Learned estimates of DFT results for possibly hypothetical materials:

Within ML-r2SCAN+rVV10, a (110) slab of potassium hafnium telluride K4HfTe4 (P42/nmc) is found to have an ionisation energy of 4.5 eV.